Approximate values from a learned model for possibly hypothetical materials (not calculations)

We ran ML-r2SCAN+rVV10 on Al7Zn3InAg2Se16 (P1) (at 300 K) and found that its lattice thermal conductivity is 2.18 W/(m K). When tetragonal V2Co2GaSb (I-42d) is calculated with ML-r²SCAN, the largest shear thickness coupling k2 is 12.4 %. When monoclinic Y2ZrNbN4 (P2/m) is calculated with ML-r²SCAN, the absorption of a small sphere in water (700 to 1350 nm) is 5.08 μm²/μm³. When Ba2AlFe2 (Ibam) is calculated with ML-r²SCAN, the interband ε2 (2 eV) is 14.7. When orthorhombic Ba2YNi3O7 (Pmmm) is calculated with ML-r²SCAN, the highest plasma frequency is 2.97 eV. We ran ML-r²SCAN on tetragonal K4HfTa8SiO26 (P4mm) and found that its gap slope with pressure is 19 meV/GPa. When Ni3PdZn3Al (R-3m) is calculated with ML-r²SCAN, the sunlight absorbed by an opaque piece is 35.1 %. We ran ML-r2SCAN+rVV10 on Fr2KTlCl6 (Fm-3m) and found that its distance to the next conduction band is 3.79 eV. When triclinic Nb3AlGa3MoO16 (P-1) is calculated with ML-r2SCAN shifted to the HSE06 gap, the birefringence at long wavelengths is 0.157. When amorphous zirconium aluminum hafnium yttrium oxynitride (Zr0.59Al0.18Hf0.12Y0.11O0.833N0.681) is calculated with ML-r2SCAN with HSE06's shift (remark: a learned potential made the glass; this method failed a lab check), the refractive index at 633 nm is 2.422. When the Mg0.0625Zn0.9375Se/In0.1875Al0.625Ga0.1875As interface on Si0.75Ge0.25(001) is calculated with ML-HSE06 + spin-orbit coupling, the predicted second layer's gap is 1.56 eV. We ran ML-r2SCAN+rVV10 on monoclinic GeMoO5 (P21) and found that its largest atomic moment is 0.48 μB.